These notes report only estimates from a machine-learned model of what the named methods would give, not calculations or measurements. Some random noise has been added.

Method: surrogate DFT-r2SCAN; property: interfacial dopant segregation energy; structure: the scandium monogermanide/silicon (110) heterointerface hosting one Mg atom in place of a host Si atom (remark: an idealized interface); value: -3.75 eV.
If surrogate DFT-HSE06 is used for the (Cl_{As}–Zr_{i}) defect complex in zinc-blende boron arsenide, the resulting binding energy (positive if they attract) (between neutral defects) is 2.3 eV.
The short answer is that the surrogate DFT-HSE06 binding energy (positive = bound) for neutral defects for a Pt_i-Fe_Ge pair in zinc-blende Si0.5Ge0.5 (F-43m, no. 216, ordered alloy) is about 1.89 eV.
What does surrogate DFT-r2SCAN give for the segregation energy (final minus initial energy as the dopant leaves the semiconductor interior for the best interface site) of Pt at an interstitial site at the germanium (110) face beneath a layer of pentatitanium trisilicide (Mn5Si3 type) (remark: an idealized interface)? -2.4 eV.
[surrogate DFT-r2SCAN] The interface segregation energy (lowest-energy interface site minus semiconductor bulk site) for Co at an interstitial site where Au₂Ga meets germanium (001) (remark: an idealized interface) is about -1.76 eV.
System: platinum (001) on Li-terminated lithium aluminate (101) with 12.8 atoms of Cl per square nanometre between them (remark: this method failed a lab check: a work of adhesion's change between two substrates); functional: surrogate r2SCAN+rVV10; film-substrate work of separation (including relaxation, with the impurity remaining on the surface where it is more stable): 1.0 J m⁻².
For the antimony (0001)/Si-terminated pentatungsten trisilicide (110) interface with Cl impurities at 7.5e14 cm⁻² (remark: this method has passed no lab check, and failed one on pairs that react), we find the surrogate r2SCAN+rVV10 interfacial work of separation (both surfaces relaxed, impurity retained by the one that binds it more strongly) to be about 0.33 J m⁻².
The surrogate DFT-HSE06 data give the binding energy E$_b$ (positive means attraction) for neutral pair from neutral constituents for the (S$_{C}$ + H$_{C}$) complex in cubic diamond (carbon) as about 8.0 eV.
Entry for In on a host lattice site sitting between the Ti₃Au film and the silicon (001) surface (remark: an idealized interface): surrogate DFT-r2SCAN solute segregation energy (energy with the dopant at its preferred interface site less that with it in the semiconductor) = -1.3 eV.
